Estimates, from a fitted model

# ML-estimated energy gap [electron-volts]; ML-estimated volume per atom [Å³]
V2TiBaO8, 2.48, 14.86
Te0.17Se0.83, 1.49, 27.7
BiSr3O3, 1.32, 21.7
GaSb0.18As0.82, 0.98, 23.7
Bi2TlNa2Rb4Cl13, 3.04, 30.7
BaRh2Sc2O7, 1.91, 12.15
Yb2Ge1.5Si0.5O7 (Fd-3m), 3.85, 10.93
RbAg2PS4, 2.97, 23.4
GaLa4SbSe9, 1.57, 26.7
SrAs2HF13, 7.61, 13.95
ordered Mg0.5Zn0.5Se, 3.37, 24.3
Pb0.08Cd0.92I2, 3.11, 36.9
Sn0.08Ge0.92Se, 1.10, 23.8
Cd3Cs2Se4, 2.66, 31.8
Ba2Y0.25Tm0.75NbSe6, 1.02, 27.7
As0.04P0.96, 0.51, 20.4